# Estimates from a network trained on simulations for materials that may not exist (not simulated directly)

formula; symmetry; method; Young's modulus [GPa]
CrNbO7Sm; P-3; ML-r²SCAN+rVV10; 70
Mn8PbS16; P-3m1; ML-r²SCAN+rVV10; 69
AlMo; P4/nmm; ML-DFT (PBEsol); 267
EuIr2B2; Fddd; ML-DFT (r2SCAN); 165
K2Pt2Rh; I4/mmm; ML-DFT (r2SCAN); 54
Ca2RuAl3; Pnnm; ML-DFT (r2SCAN); 103
H6Ho3I5Sr; C2/m; ML-r²SCAN+rVV10; 40
GeBSe4; I41/a; ML-r²SCAN+rVV10; 29
BaIrO24P6Ti2Zn2; R3; ML-r²SCAN+U; 119
Ba24CrHf5O36; P-1; ML-DFT (r2SCAN); 108
Mg2OTl2Tm2; I4/mmm; ML-r²SCAN+rVV10; 101
C6CsFrN6S3Se3; C2/c; ML-r²SCAN+rVV10; 12
OsSe2Sn2; P2_1/c; ML-DFT (r2SCAN); 113
H8O4SeTi9; P-1; ML-r²SCAN+rVV10; 148
Cu2P2RbSm; P-3m1; ML-DFT (r2SCAN); 104
As7Cr8O48PaSn7Zr; P1; ML-r²SCAN+U; 251
ScPu12Al3; Pmmm; ML-DFT (r2SCAN); 81
CuPt6RhSc; P4/mmm; ML-DFT (r2SCAN); 237
ZnSi2B2; P-3m1; ML-r²SCAN+rVV10; 170
SbTm; P6_3mc; ML-DFT (r2SCAN); 87
Sr3Be5ZnAs6; P31m; ML-DFT (r2SCAN); 118
Al2Ru4Sc3; P-3m1; ML-DFT (r2SCAN); 181
La3O6Tl; Cmc2_1; ML-DFT (r2SCAN); 110
B2NiO6Zr; R-3; ML-r²SCAN+U; 215
Sc6TaN4; C2/m; ML-DFT (r2SCAN); 235
Eu3Ni7P2; R-3m; ML-DFT (r2SCAN); 127
Br5LaNaS; P2_1/c; ML-DFT (r2SCAN); 16
CaCs3F23V4; R-3; ML-r²SCAN+U; 18
As8Ga2Ge3K17P9; P2; ML-r²SCAN+rVV10; 35
Mn3S4Sn; I-42m; ML-DFT (r2SCAN); 30
Ga2BiTe; R-3m; ML-DFT (r2SCAN); 61
Be2GeIn2O7; P-42_1m; ML-DFT (r2SCAN); 206